Estimates, from a fitted model

# ML-estimated compression modulus [GPa]; ML-estimated Young's modulus [GPa]
Fe3Nd3La2O12: 155, 183
SrGeH6O6: 43.7, 56
rhombohedral Mn6Ta7 [R-3m]: 210, 281
orthorhombic Mn3Bi2Y2O12 [Fmm2]: 141, 185
Ni15Si4: 207, 220
Al2NbTaO8: 189, 244
Nb2S5: 46.4, 73
Mn0.95Fe0.05CoSn: 102, 130
Co2TeAs2: 107, 150
CrTe0.97Y0.03: 54, 59
Yb0.15Eu0.85B0.48Pd3: 136, 114
Bi0.89Sb0.11: 34.2, 37.4
TiTaCs: 20.8, 28.2
NbSr2: 22.2, 25.3
Zr3YB: 94, 131
PdNi2O4: 169, 184
SiV4Se8: 72, 82
orthorhombic Fe2Gd4O9 [Pbcn]: 143, 163
BSi6: 111, 170
Zn0.63Mn0.37Se: 57, 56
Cs2Bi: 13.3, 15.2
Ga0.5228In0.0162Nb3Te4: 76, 94
Cu2VO7Ta: 81, 102
CuRu2Bi3: 102, 115
Yb3As2ClO9: 108, 128
InB12: 192, 372
Fe4GaSe8: 56, 72
HfGe2Se6: 26.4, 39.7
TaSeO2: 82, 103
TaP0.7802As0.0498: 189, 268
Fe0.99Co0.01Te0.92: 33.1, 50
FeSbBrO2: 36.0, 47.7